Task: estimate the ML-r²SCAN result for monoclinic Rb3Ba3Ta2H3O11 [P21/c].
Answer: effective mass of electrons 0.99 m₀

Q: What does ML-r²SCAN give for triclinic Mg4NbAg3W2S12O3 [P1]?
A: The effective mass of electrons is 3.2 m₀.